Surrogate-model predictions

At the ML-predicted HSE06 hybrid DFT level, migration of the Au interstitial in hexagonal BeO (beryllia) [P6₃mc, No. 186] (wurtzite, net charge 0) shows a migration barrier of 0.76 eV.
At the ML-predicted r2SCAN meta-GGA level, migration of the Pd interstitial in cubic ZnSe (zinc(II) selenide) [F4̄3m, No. 216] (zinc-blende, net charge 0) shows a migration barrier of 0.43 eV.
At the estimated r2SCAN meta-GGA level, migration of the Mn interstitial in tetragonal HfSiO₄ (hafnium orthosilicate) [I4₁/amd, No. 141] (zircon-type, doubly positive) shows a migration barrier of 0.36 eV.
According to ML-estimated r2SCAN meta-GGA, the S–vacancy pair moving on the Nb sublattice in cubic Nb (niobium metal) [Im3̄m, No. 229] (bcc) has a migration barrier of 1.12 eV.